{"compound": "ZnCr2Co3Ge6Pb6O24", "space_group": "P21", "system": "(011) surface, from the bulk band edges", "method": "ML-HSE06", "valence band maximum below the vacuum level [eV]": 6.20}
{"compound": "a-Se-Sn-Te (7 at.% Sn and 3 at.% Te, balance Se)", "method": "ML-r²SCAN+rVV10", "remark": "a learned potential made the glass", "E_form [eV per atom]": 0.03}
{"compound": "Sr2TeO5", "space_group": "Cmc21", "method": "ML-r²SCAN", "remark": "without LO-TO splitting", "top zone-centre optical mode [cm⁻¹]": 778}
{"compound": "SrLaAlTiO6", "space_group": "R3", "system": "F_i", "method": "an ML model of the study of a defect (r²SCAN, against HSE06's band edges)", "remark": "further charges may be stable", "defect formation energy (DFE) with EF at the center of the band gap, under defect-favoring growth conditions [eV]": 3.57}